- monoclinic Nd₂Tb₄O₉ (P2/m), O-site N: an ML model of the study of a defect (r²SCAN, against HSE06's band edges) (remark: further charges may be stable) defect formation enthalpy at mid-gap EF under the growth conditions most favourable to the defect 1.40 eV
- cubic MgSn₃C (Pm3̄m), (100) slab: ML-r²SCAN r2SCAN-calculated hydrogen adsorption energy ΔE_H -0.19 eV
- monoclinic Cu₂ZnGeTeS₃ (Cm), (111̄) slab, from the bulk band edges: ML-HSE ionization potential 5.71 eV
- orthorhombic ZrTiV₄P₂ (Cmc2₁): ML-r²SCAN, quasi-harmonic to first order mean linear thermal expansion coefficient at room temperature from r2SCAN 7.4 ppm/°C
- tetragonal MnMoSbO₆ (P4₂nm): ML-r²SCAN+U mh 4.1 m0
- InₓGa₁₋ₓP (x = 0.5)/Al₀.₃₁₂₅Ga₀.₆₈₇₅As₀.₉₃₇₅Sb₀.₀₆₂₅ interface, coherently strained to (001)-oriented In₀.₂₅Ga₀.₇₅As: ML-HSE06+SOC (remark: this method failed a lab check) conduction band offset of Al₀.₃₁₂₅Ga₀.₆₈₇₅As₀.₉₃₇₅Sb₀.₀₆₂₅ with respect to In₀.₅Ga₀.₅P 0.01 eV
- monoclinic Cs₃KGa₄O₈ (C2/m): ML-r²SCAN+rVV10 κL (avg., isotopically pure, 300 K, r2SCAN-BTE) 1.34 W/m·K
- amorphous Si70N30 oxynitride with 13% N: ML-r²SCAN+rVV10 (remark: a learned potential made the glass) density ρ 2.75 g/cm3
- rhombohedral Sr₆PrCr(BO₃)₆ (R3̄): ML-r²SCAN+U electron effective mass 15.3 m0
- monoclinic SrFe₂O₄ (P2₁/m), (001) slab: ML-RPBE energy of nitrogen adsorption with the revised Perdew–Burke–Ernzerhof (RPBE) functional 2.12 eV
- Ru(0001) coating on ZnTiO₃(0001): ML-r²SCAN+rVV10 with HSE06 band edges n-type Schottky barrier 1.81 eV
- Si₀.₇₉In₀.₂₁O₁.₉ glass: ML-r²SCAN+rVV10 (remark: a learned potential made the glass) Young's modulus 66 GPa